Machine-learning estimates, not calculations

Within ML-predicted HSE06, the (Te_Si–Sc_Si) defect complex in 4H-SiC (remark: shallow levels aren't counted) is found to have a transition level above valence band (0/-1) of 2.71 eV. The (Te_O–Hf_Si) defect complex in α-quartz SiO2 [P3_221] was studied in surrogate HSE06, where its binding energy (positive if they attract) (Fermi level at mid-gap) equals 0.44 eV. The (F_i–Be_Hf) defect complex in monoclinic HfO2 [P2_1/c] was studied in ML-HSE06, where its binding energy (positive if they attract) (between neutral defects) equals 0.81 eV. Within surrogate HSE06, N on O's site next to interstitial Cu in β-Ga2O3 [C2/m] (remark: shallow levels aren't counted) is found to have a transition level below conduction band (+4/+3) of 3.59 eV. Within estimated HSE06, the (V_Se–Br_Se) defect complex in 2H-WSe2 [P6_3/mmc] is found to have a binding energy (positive if they attract) (between neutral defects) of 0.85 eV. Within estimated r2SCAN, vacancy-assisted diffusion of substitutional sulfur on oxygen sites in tetragonal GeO2 [P4_2/mnm] (rutile, net charge 0) is found to have a migration barrier of 3.68 eV. W on Al's site next to interstitial H in wurtzite AlN [P63mc] was studied in ML-predicted HSE06, where its binding energy (positive if they attract) (W_Al(+1) + H_i(-1) → W_Al–H_i(0)) equals 1.45 eV. Within estimated HSE06, the (Co_i–Ti_B) defect complex in c-BN is found to have a binding energy (positive if they attract) (between neutral defects) of 1.9 eV. Niobium diffusing interstitially in orthorhombic Si2N2O [Cmc2_1] (orthorhombic, doubly positive) was studied in estimated r2SCAN, where its migration barrier equals 0.88 eV. Within ML-HSE06, Sr on Al's site next to interstitial Ni in theta-Al2O3 [C2/m] is found to have a binding energy (positive if they attract) (Sr_Al(-1) + Ni_i(+1) → Sr_Al–Ni_i(0)) of 0.87 eV. Within ML-predicted HSE06, the (Fe_Ti–Al_Ti) defect complex in tetragonal SrTiO3 is found to have a binding energy (positive if they attract) (Fermi level at mid-gap) of -0.1 eV. The (Ga_i–Nb_Ga) defect complex in wurtzite GaN was studied in ML-predicted HSE06 (remark: shallow levels aren't counted), where its transition level below conduction band (+2/+1) equals 1.21 eV. Hf on Si's site next to P on Si's site in β-Si3N4 [P63/m] was studied in ML-predicted HSE06 (remark: shallow levels aren't counted), where its transition level above valence band (-2/-3) equals 4.89 eV. Within ML-estimated HSE06, the (Pt_Ge–As_Ge) defect complex in Ge-I (remark: shallow levels aren't counted) is found to have a transition level above valence band (+1/0) of 0.24 eV. Vanadium in an interstitial position complexed with substitutional boron on the titanium site in rutile TiO2 was studied in surrogate HSE06 (remark: shallow levels aren't counted), where its transition level above valence band (+2/+1) equals 2.16 eV. Within estimated HSE06, vanadium diffusing interstitially in tetragonal ZrO2 [P4_2/nmc] (tetragonal, net charge +5) is found to have a migration barrier of 2.17 eV.